Ru in Fm-3m, No. 225, (111) surface plane | ML-r²SCAN | surface energy σ: 2.66 J m⁻²
Ge2O3Se in C2, No. 5, (11-1) surface plane | ML-r2SCAN+rVV10 | surface energy σ: 0.82 J m⁻²
La21Ge8Bi8Ru3O8 in Pm, No. 6, (121) surface plane | ML-r2SCAN+rVV10 | surface energy σ: 0.96 J m⁻²
Sr2PdPtO6 in R-3, No. 148, (0001) surface plane | ML-r²SCAN | surface energy σ: 1.29 J m⁻²
Li2Cu in Fmmm, (102) surface | ML-r²SCAN | surface energy σ: 0.66 J m⁻²
LiNiF4 in C2/c, No. 15, (010) surface plane | ML-r²SCAN | surface energy σ: 0.36 J m⁻²
DyUO4 in I4_1/amd, No. 141, (111) surface plane | ML-r²SCAN | surface energy σ: 0.88 J m⁻²
FeN in Immm, No. 71, (011) surface plane | ML-r²SCAN | surface energy σ: 1.37 J m⁻²